# Learned estimates of DFT results for real and hypothetical materials

Q: What does ML-DFT (r2SCAN) give for GaSiLuO₅ (space group P3₁)?
A: The largest thickness coupling k2 is 0.3 %.